Zn7Mg4NiO12 in P3m1, (20-21) surface by ML-r2SCAN → surface energy γ 1.3 J/m^2
Y2W2O9 in Pbcn, (211) surface by ML-r2SCAN+rVV10 → surface energy γ 1.0 J/m^2
TiZn8Ge7Sb16 (100) in I-4 by ML-r2SCAN → surface energy γ 0.6 J/m^2
IrV3S9 (11-1) in C2/c by ML-r2SCAN+U → surface energy γ 0.2 J/m^2